ML estimates for materials that may not exist (not calculations):

We ran ML-r²SCAN+U shifted to the HSE06 gap on KVO(PO4) in #6 and found that its RI at 589 nm (along c) is 1.76.